Machine-learning estimates, not calculations

[ML-r2SCAN] θ-Al2O3, arsenic diffusing interstitially, 5+ charge state: migration barrier = 2.21 eV
[surrogate r2SCAN] anatase TiO2, vacancy-mediated bromine diffusion on the oxygen sublattice, 3+ charge state: migration barrier = 1.99 eV
[ML-r2SCAN] diamond-cubic Ge, vacancy-mediated lithium diffusion on the germanium sublattice, 1+ charge state: migration barrier = 0.92 eV
[surrogate r2SCAN] ZrO2 [P42/nmc], Lu migration by the interstitial mechanism, tetragonal, charge +3: migration barrier = 2.45 eV
[ML-estimated r2SCAN] rutile GeO2, vacancy-mediated bromine diffusion on the oxygen sublattice, 1+ charge state: migration barrier = 3.54 eV
[surrogate r2SCAN] zircon-type ZrSiO4, beryllium diffusing interstitially, 2+ charge state: migration barrier = 0.38 eV
[estimated r2SCAN] zinc-blende ZnSe, tin diffusing interstitially, 4+ charge state: migration barrier = 1.7 eV
[ML-HSE06] β-Ga2O3, vacancy-mediated phosphorus diffusion on the oxygen sublattice, 3+ charge state: migration barrier = 2.23 eV
[ML-predicted r2SCAN] zinc-blende GaAs, vacancy-mediated carbon diffusion on the arsenic sublattice, 1- charge state: migration barrier = 2.5 eV
[estimated r2SCAN] AlAs [F-43m], Br migration by the vacancy mechanism, zinc-blende, on As's site, paired with a vacancy of As, charge +3: migration barrier = 2.5 eV
[ML-predicted r2SCAN] InGaZnO4 [P2/m], S migration by the interstitial mechanism, ordered crystalline, charge -2: migration barrier = 1.16 eV
[surrogate r2SCAN] TiC [Fm-3m], Pt migration by the vacancy mechanism, rock-salt, on C's site, paired with a vacancy of C: migration barrier = 4.54 eV
[ML-estimated r2SCAN] bixbyite Sc2O3, boron diffusing interstitially, 1+ charge state: migration barrier = 1.76 eV
[ML-estimated r2SCAN] ordered ferroelectric Hf0.5Zr0.5O2, boron diffusing interstitially, 1+ charge state: migration barrier = 1.24 eV
[ML-r2SCAN] fcc Ag, helium diffusing interstitially: migration barrier = 0.09 eV
[ML-predicted r2SCAN] YF3 [Pnma], S migration by the interstitial mechanism, orthorhombic, charge -2: migration barrier = 1.12 eV